Surrogate-model predictions

cubic LaPb<sub>3</sub>(110)/cubic BeS(100) junction; surrogate r2SCAN+rVV10 (remark: this method failed a lab check: work of separation); interfacial work of separation 1.03 J/m²
hexagonal BaAg<sub>5</sub>(10-10)/monoclinic CaGa<sub>4</sub>O<sub>7</sub>(100) junction; surrogate r2SCAN+rVV10 (remark: this method failed a lab check: work of separation); interfacial work of separation 2.01 J/m²
β-Mn-type Mo<sub>3</sub>Al<sub>2</sub>C(110)/cubic LiBr(110) junction; surrogate r2SCAN+rVV10 (remark: this method failed a lab check: work of separation); interfacial work of separation 0.61 J/m²
CsCl-type PrMg(110)/half-Heusler DyNiSb(110) junction; surrogate r2SCAN+rVV10 (remark: this method failed a lab check: work of separation); interfacial work of separation 1.97 J/m²